Compound	Space group	Theory	Mean phonon frequency [cm⁻¹]
CdGa30P30S	P2_1/c	ML-r2SCAN meta-GGA	244
BaPd2Au2	I4/mmm	ML-r2SCAN meta-GGA	92
TaTi2VC2O12	I-42d	ML-r²SCAN+U	499
Ba2GaSbS5	Cmc2_1	ML-r²SCAN+rVV10	167
WNi3	Pmmn	ML-r2SCAN meta-GGA	198
Hf12Zr4Si3Ge4C9	C2	ML-r2SCAN meta-GGA	284
CdZnSe2	P-4m2	ML-r²SCAN+rVV10	138
Sm4Si2O7Se3	I4_1/amd	ML-r2SCAN meta-GGA	340
dilithium trisulfide (Li2S3)	Cmc2_1	ML-r²SCAN+rVV10	249
Sm3Li3Se4	I-43d	ML-r2SCAN meta-GGA	176
WMn3	P2/m	ML-r2SCAN meta-GGA	179
LaTa2P	Pnma	ML-r2SCAN meta-GGA	165
yttrium orthoniobate (YNbO4)	Pnc2	ML-r2SCAN meta-GGA	363
SrTm6B2PdO15	R-3	ML-r²SCAN+U	393
TlGa3Cl8	P422	ML-r²SCAN+rVV10	154
Sr2B2O5	P-1	ML-r2SCAN meta-GGA	497